formula & symmetry & case & method & result \\
\hline
Mg$_5$InSn$_4$ & P4/mmm & (110) face & ML-DFT (r2SCAN) & meta-GGA (r2SCAN) adsorption energy for *O -1.06 eV \\
FePd$_3$Ge$_4$ & P2$_1$/m & (012) face & an ML model of the study of adsorption in HSE06+D4 (starting from r2SCAN's structures) & ΔE$_{ads}$(CO) at the HSE06-D4 level -1.35 eV \\